Within ML-HSE, Se on Si's site in Si7Se12S2 in I-4 (remark: further charges may be stable) is found to have a (-1/0) defect level above the top of the valence band of 2.02 eV. Within ML-r2SCAN+rVV10, the (01-15) surface plane of IInPbSe in R3m is found to have a γ_surf of 0.30 J m-2. Within an ML model of the study of adsorption in HSE06 (starting from r2SCAN's structures), the (111) surface plane of Cu3FeGa4 in Amm2 is found to have a hybrid-DFT (HSE06) adsorption energy for *O of 0.19 eV. Within ML-r²SCAN, Co4Sc3Sr in Pmmm is found to have a modulus of elasticity in shear of 45.3 GPa. an InI(010)/BaSnO3(110) heterostructure was studied in ML-r2SCAN+rVV10 with HSE06 band edges, where its valence-band offset (InI minus BaSnO3) equals 2.80 eV. CuF4Pt in Pbam was studied in ML-r2SCAN+rVV10, where its formation enthalpy equals -1.39 eV/atom. Within ML-HSE, a-Al35.7Ta3.1O61.2 (remark: a learned potential made the glass) is found to have a predicted electronic band gap taking tail states into account of 5.23 eV. amorphous Ta42La35Si18Hf5 oxide was studied in ML-r2SCAN+rVV10 (remark: a learned potential made the glass), where its Young's modulus equals 83 GPa.